Na3 Tb1 Te3 is characterized by an ML-estimated forbidden gap of 1.66 eV.